| Crystal | Functional | Remark | Work of separation [J/m²] |
|---|---|---|---|
| Cmcm NiB(010) on Cmcm HfSi2(010) | ML-r2SCAN+rVV10 | this method failed a lab check | 3.20 |
| rhombohedral RhF3 (01-12)/orthorhombic W2C (010) junction | ML-r2SCAN+rVV10 | this method failed a lab check | 3.60 |
| cubic ZrMo2 (111)/rhombohedral TlSbTe2 (10-14) junction | ML-r2SCAN+rVV10 | this method failed a lab check | 2.92 |
| orthorhombic BaPd (010)/hexagonal Mo2GaC (0001) junction | ML-r2SCAN+rVV10 | this method failed a lab check | 1.92 |